formula	space group	case	functional	remark	result
Ru₃Mn in contact with a-Al₂O₃	-	-	ML-r2SCAN meta-GGA	a learned potential made the glass	work of separation with slabs frozen at the interface geometry 1.6 J/m^2
SrHfO₃/KTaO₃ heterostructure, pseudomorphic on PbSnO₃(001)	-	-	an ML model of a dielectric-dependent hybrid + SOC	this method failed a lab check	CBO (second layer − the first layer) -2.4 eV
O12 P3 V1 Zr1	R3c	-	ML-r2SCAN meta-GGA	without LO-TO splitting	highest optical phonon frequency at Γ 1261 cm^-1
(111)-oriented ordered CoGa₀.₈Al₀.₂ surface	P4/mmm	-	ML-r2SCAN meta-GGA	-	surface energy γ 1.9 J/m^2
In2 K3 Sb3	C2/m	-	ML-r²SCAN+rVV10	-	effective mass of electrons 0.3 m_e
amorphous Ti0.9Nb0.1O1.25N0.53 on 4H-SiC	-	-	ML-r²SCAN with hybrid band edges	a learned potential made the glass; this method failed a lab check	electron barrier height -0.9 eV
Pb4SSe3	P213	-	ML-r²SCAN+rVV10	-	ΔH_f -0.6 eV atom⁻¹
(001)-oriented As2 O1 Sr4 surface	I4/mmm	from the bulk band edges	ML-r2SCAN meta-GGA	-	ionization potential 3.5 eV
(0001)-oriented Nb2 P3 Rb1 surface	P3̄m1	-	ML-r2SCAN meta-GGA	-	E_vac − E_F 1.7 eV
1L-InSe/TaC(100)	-	-	ML-r²SCAN+rVV10	-	unrelaxed interfacial cleavage energy 0.6 J/m^2
bilayer of CrPSe₃	-	-	ML-r²SCAN+rVV10	this method failed a lab check	W_sep 0.29 J/m^2
BiAl2Se4	P4/nnc	Cl on Se's site	ML-HSE06 hybrid DFT	further charges may be stable	(0/+) donor level above the valence band 2.2 eV